amorphous La49Hf32Cr19 oxide / ML-DFT-r2SCAN (remark: a learned potential made the glass) / static dielectric constant: 20.9
Si0.52Al0.48O1.032N0.486 glass / ML-DFT-r2SCAN (remark: a learned potential made the glass) / static dielectric constant: 7.46
amorphous Zr47Te34P12Ta7 oxide / ML-DFT-r2SCAN (remark: a learned potential made the glass) / static dielectric constant: 16.9
(SiO2)0.56(ZnO)0.44 glass / ML-DFT-r2SCAN (remark: a learned potential made the glass) / static dielectric constant: 6.79
amorphous Co46Ti40Y14 oxide / ML-DFT-r2SCAN (remark: a learned potential made the glass) / static dielectric constant: 21.0
amorphous W42S39Se19 / ML-DFT-r2SCAN (remark: a learned potential made the glass) / static dielectric constant: 14.0
(SiO2)0.912(SrO)0.052(P2O5)0.021(Al2O3)0.016 glass / ML-DFT-r2SCAN (remark: a learned potential made the glass) / static dielectric constant: 4.44
(HfO2)0.521(SiO2)0.415(Bi2O3)0.064 glass / ML-DFT-r2SCAN (remark: a learned potential made the glass) / static dielectric constant: 11.9
amorphous In48B28Sc24 oxide / ML-DFT-r2SCAN (remark: a learned potential made the glass) / static dielectric constant: 13.8
amorphous Hf88Al12 oxynitride with 59% N / ML-DFT-r2SCAN (remark: a learned potential made the glass) / static dielectric constant: 24.0
amorphous Hf49Al28Y23 oxynitride with 22% N / ML-DFT-r2SCAN (remark: a learned potential made the glass) / static dielectric constant: 18.0
amorphous La51Si49 oxide / ML-DFT-r2SCAN (remark: a learned potential made the glass) / static dielectric constant: 14.3